Estimates, from a fitted model

Each compound, then its ML-estimated thermal conductivity [W/(m K)]
Ta3As2Te5 = 2.60
KLaTe2O6 = 1.28
Cs3TcF7 = 0.85
YO0.63S0.07H1.6 = 3.25
KNaBr2 (Cmcm) = 1.76
In0.672Nd0.168Te = 0.83
ScCoSb = 4.63
Al2Cr3S2 (R-3m, no. 166) = 4.59